# Machine-learning estimates for materials that may not exist (not simulated directly)

Task: estimate the ML-r2SCAN+rVV10 result for a film of germanium telluride (111) [Fm-3m] on molybdenum ditelluride (0001) [P6₃/mmc] (remark: this method failed a lab check).
Answer: ideal work of separation 0.34 J m⁻²

Q: What does ML-r2SCAN+rVV10 give for P63/mmc Hf2S(0001) on Amm2 KNbO3(010) (remark: this method failed a lab check)?
A: The ideal work of separation is 2.75 J m⁻².

Task: estimate the ML-r2SCAN+rVV10 result for a film of RbPrSe₂(0001) [R-3m] on strontium molybdate (001) [I4₁/a] (remark: this method failed a lab check).
Answer: ideal work of separation 0.19 J m⁻²

Q: What does ML-r2SCAN+rVV10 give for a film of thorium dioxide (111) [Fm-3m] on bismuth silicon oxide (100) [I23], lattice match 2 (remark: this method failed a lab check)?
A: The ideal work of separation is 0.87 J m⁻².

Q: What does ML-r2SCAN+rVV10 give for a film of tantalum dioxide (100) [P4₂/mnm] on zinc sulfide (10-10) [P6₃mc] [4H polytype] (remark: this method failed a lab check)?
A: The ideal work of separation is 0.69 J m⁻².

Task: estimate the ML-r2SCAN+rVV10 result for a film of Zr₅Te₆(11-20) [P-3m1] on tin dioxide (110) [P4₂/mnm] (remark: this method failed a lab check).
Answer: ideal work of separation 1.86 J m⁻²

Q: What does ML-r2SCAN+rVV10 give for a film of carbon(0001) [P6₃/mmc] on copper(I) bromide (110) [F-43m] (remark: this method failed a lab check)?
A: The ideal work of separation is 0.22 J m⁻².

Q: What does ML-r2SCAN+rVV10 give for a film of tin(110) [I4₁/amd] on Al₂Ge₂O₇(100) [C2/c] (remark: this method failed a lab check)?
A: The ideal work of separation is 0.78 J m⁻².